# Output of a DFT surrogate for materials that may not exist

Task: estimate the ML-r2SCAN result for a (1 1 1)-oriented Ti3In3Ge2 surface in P2_1, #4.
Answer: surface energy σ 1.08 J/m²

Task: estimate the ML-r²SCAN+U result for Co3Fe8O14(OH)2 in Cm, #8.
Answer: bulk modulus K 161 GPa